formula, space group, system, functional, remark, result
Fe2AgMo2W3O18, No. 2, -, ML-r2SCAN+U, -, magnetization M 0.00 Bohr magnetons per atom
NiAs2GeO6, No. 146, -, ML-r2SCAN+U, -, phonon cutoff frequency 801 1/cm
Cs3IrH6, No. 225, -, ML-r2SCAN+SOC, -, VB spin splitting 0.0 meV
GaNiF5, No. 71, -, ML-DFT-r2SCAN, -, crystallographic density Dx 4.4 g/cc
Ta3Nb8Ge5Ir2, No. 12, -, ML-DFT-r2SCAN, -, "abs. cross section per particle volume (small sphere in water, 700–1350 nm) 3.9 μm²/μm³"
ScHf2Si2, P4332, -, ML-DFT-r2SCAN, -, N(EF) with SOC 0.7 per eV per atom
Fr3Sb2(PO3)3F6, C2/c, -, ML-r2SCAN shifted to the HSE06 gap, -, direct optical absorption coefficient α at λ = 589 nm 0 per μm
LaMg2Rh2, No. 139, -, ML-DFT-r2SCAN, -, stiffness coefficient c13 71 GPa
non-crystalline indium silicon zinc oxide (In0.57Si0.33Zn0.1O1.615), -, -, ML-r2SCAN with HSE06's shift, a learned potential made the glass; this method failed a lab check, n at 633 nm 1.87
Ba3MgZn2, No. 123, -, ML-DFT-r2SCAN, -, ε2 at 0.75 eV excluding the intraband (Drude) term 34
CaSe (calcium selenide), No. 160, temperature: 300 K, ML-r2SCAN+rVV10, -, tunnelling contribution as a percentage of thermal conductivity 1
Sc2Si2Cu2AuZn, No. 115, -, ML-DFT-r2SCAN, -, reflectance trough wavelength 486 nm